Estimates, from a fitted model

# ML-estimated Poisson's ratio
Zr3Nb2O3N2 is 0.28
GaCoRh is 0.34
Li0.6K2.4As is 0.28
Sr(HO)2 is 0.24
La0.38Ho2.62NbO7 is 0.27
Nb3Cu2 is 0.33
Y4Er2Al3C3 is 0.22
Ge0.94Mg0.06 is 0.25
Ba0.92Sn4.8Bi7.2Ni4 is 0.31
Ag2NiSiO4 is 0.39